A (201) slab of orthorhombic Ni3CaO4 (space group Cmmm, #65) was studied in ML-r2SCAN+U, where its ionization energy equals 4.39 eV.

Within ML-r2SCAN+rVV10, the (010) surface of Ba2LiGaC6N8 (space group C2/c) is found to have an ionization energy of 5.95 eV.

A (116) slab of tetragonal Mg2PtO3 (space group P42/mmc, #131) was studied in ML-DFT (r2SCAN), where its ionization energy equals 4.28 eV.

Within ML-r2SCAN+rVV10, a (11-26) slab of rhombohedral Pb2ScPaS6 (space group R3, #146) is found to have an ionization energy of 5.68 eV.

Within ML-DFT (r2SCAN), the (010) surface of PrNbO4 (space group I41/a) (remark: 4f levels left out) is found to have an ionization energy of 7.25 eV.

The (100) surface of CaSm2Te4 (space group Pnma) was studied in ML-DFT (r2SCAN) (remark: 4f levels left out), where its ionization energy equals 5.13 eV.

A (120) slab of tetragonal Li4NH (space group I41/a, #88) was studied in ML-DFT (r2SCAN), where its ionization energy equals 2.99 eV.

Within ML-r2SCAN+rVV10, the (010) surface of CdAlSbSe (space group Pca21) is found to have an ionization energy of 5.19 eV.

A (100) slab of orthorhombic K8Sb2Se (space group Immm, #71) was studied in ML-DFT (r2SCAN), where its ionization energy equals 1.94 eV.

A (110) slab of orthorhombic Sr2TiO4 (space group Fmm2, #42) was studied in ML-DFT-PBEsol, where its ionization energy equals 5.57 eV.

Within ML-DFT (r2SCAN), a (011) slab of orthorhombic RbVO2(SO4) (space group P212121, #19) is found to have an ionization energy of 7.05 eV.

A (001) slab of tetragonal Ca2TiO4 (space group I4/mmm, #139) was studied in ML-DFT (r2SCAN), where its ionization energy equals 4.73 eV.

Within ML-r2SCAN+rVV10, a (100) slab of tetragonal AsSi7 (space group I-42m, #121) is found to have an ionization energy of 5.06 eV.

A (100) slab of monoclinic TlTeI (space group P21/c, #14) was studied in ML-r2SCAN+rVV10, where its ionization energy equals 5.50 eV.

A (110) slab of tetragonal ZnScAlO4 (space group P4322, #95) was studied in ML-r2SCAN+rVV10, where its ionization energy equals 5.97 eV.

A (010) slab of monoclinic In2GaPS3 (space group Cm, #8) was studied in ML-r2SCAN+rVV10, where its ionization energy equals 6.06 eV.

Within ML-r2SCAN+U, the (110) surface of Al2VSbRu2O12 (space group P42nm) is found to have an ionization energy of 6.70 eV.

A (001) slab of tetragonal CaBe4Te5 (space group I-4, #82) was studied in ML-r2SCAN+rVV10, where its ionization energy equals 5.55 eV.

Within ML-r2SCAN+U, the (10-10) surface of CuBe4BaO6 (space group P63/mmc) is found to have an ionization energy of 4.18 eV.

A (100) slab of wurtzite-derived Zn2PN3 was studied in ML-DFT (r2SCAN), where its ionization energy equals 5.40 eV.

A (01-12) slab of rhombohedral SrFe2S4 (space group R-3m, #166) was studied in ML-r2SCAN+U+rVV10, where its ionization energy equals 5.66 eV.

A (20-1) slab of monoclinic Y2O3 (space group C2/m, #12) was studied in ML-r2SCAN+rVV10, where its ionization energy equals 6.52 eV.

Within ML-DFT (r2SCAN), a (121) slab of tetragonal Sr2GdTaO6 (space group I4/m, #87) is found to have an ionization energy of 5.59 eV.

Within ML-r2SCAN+rVV10, a (100) slab of triclinic Ca5YWO5NF6 (space group P1, #1) is found to have an ionization energy of 4.97 eV.

The (001) surface of SrScRhS4 (space group P21/m) was studied in ML-DFT (r2SCAN), where its ionization energy equals 2.47 eV.

The (100) surface of KMg4P3 (space group P4/mmm) was studied in ML-r2SCAN+rVV10, where its ionization energy equals 3.93 eV.

Within ML-r2SCAN+rVV10, a (001) slab of tetragonal LiHg2InS4 (space group I-42m, #121) is found to have an ionization energy of 6.13 eV.

A (1-10) slab of triclinic Ti6TaV3O22 (space group P1, #1) was studied in ML-r2SCAN+U, where its ionization energy equals 7.56 eV.

A (11-23) slab of rhombohedral Be12Zn3N10 (space group R-3m, #166) was studied in ML-DFT (r2SCAN), where its ionization energy equals 3.90 eV.

Within ML-r2SCAN+rVV10, a (401) slab of monoclinic NiSi4B28As30 (space group Cm, #8) is found to have an ionization energy of 5.12 eV.

A (102) slab of orthorhombic Cu4WO5 (space group Pnma, #62) was studied in ML-r2SCAN+rVV10, where its ionization energy equals 5.11 eV.

Within ML-DFT (r2SCAN), a (102) slab of monoclinic AgNbO3 (space group C2/m, #12) is found to have an ionization energy of 6.54 eV.